Properties predicted by machine learning for real and hypothetical materials (not simulated directly)

When the Au(100)/ML ZrS3 contact is calculated with ML-r2SCAN+rVV10, the unrelaxed work of separation is 0.63 J/m². We ran ML-r2SCAN+rVV10 on the Cu(100)/ML arsenene contact and found that its unrelaxed work of separation is 1.23 J/m². We ran ML-r2SCAN+rVV10 on monolayer MoTe2 on Au(111) and found that its unrelaxed work of separation is 0.77 J/m². When the graphite/ML WSSe (Se side down) contact is calculated with ML-r2SCAN+rVV10, the unrelaxed work of separation is 0.33 J/m². We ran ML-r2SCAN+rVV10 on the IrO2(110)/ML α-In2Se3 (tetrahedral In down) contact and found that its unrelaxed work of separation is 1.08 J/m². We ran ML-r2SCAN+rVV10 on the Ni(111)/ML PdSe2 contact and found that its unrelaxed work of separation is 2.60 J/m². We ran ML-r2SCAN+rVV10 on monolayer α-In2Se3 (tetrahedral In down) on Pd(100) and found that its unrelaxed work of separation is 1.85 J/m². We ran ML-r2SCAN+rVV10 on monolayer Bi2Se3 on Ir(111) and found that its unrelaxed work of separation is 1.30 J/m². We ran ML-r2SCAN+rVV10 on the NbN(100)/ML MoSe2 contact and found that its unrelaxed work of separation is 1.05 J/m². We ran ML-r2SCAN+rVV10 on the Re(0001)/ML MoSi2N4 contact and found that its unrelaxed work of separation is 0.48 J/m². We ran ML-r2SCAN+rVV10 on the Ru(10-10)/ML MoSi2N4 contact and found that its unrelaxed work of separation is 0.62 J/m². When the Au(110)/ML ZrS3 contact is calculated with ML-r2SCAN+rVV10, the unrelaxed work of separation is 0.71 J/m². When the RuO2(110)/ML HfSe2 contact is calculated with ML-r2SCAN+rVV10, the unrelaxed work of separation is 0.32 J/m². We ran ML-r2SCAN+rVV10 on the VS2/ML α-In2Se3 (tetrahedral In down) contact and found that its unrelaxed work of separation is 0.25 J/m². When the Al(100)/ML PtSe2 contact is calculated with ML-r2SCAN+rVV10, the unrelaxed work of separation is 0.62 J/m². When the Co(0001)/ML SnSe2 contact is calculated with ML-r2SCAN+rVV10, the unrelaxed work of separation is 3.30 J/m².